Calculated results with some random noise added

| Compound | Space group | System | Theory | Remark | Result |
|---|---|---|---|---|---|
| zinc-blende GaAs | F-43m | C on As's site next to Ga on As's site | approximate hybrid DFT (HSE06) | - | binding energy of the complex (energy cost of separating the pair) for neutral pair from neutral constituents 0.11 eV |
| HfZrO4 | Pc | Ga on Hf's site next to N on O's site, an ordered alloy | approximate hybrid DFT (HSE06) | Ga_Hf–N_O(+4) has rearranged away from the named sites; the host may rearrange around N_O(+5); N_O(+5) may not be converged | binding energy of the complex (energy cost of separating the pair) for Ga_Hf¹⁻ + N_O⁵⁺ -> (Ga_Hf-N_O)⁴⁺ 2.51 eV |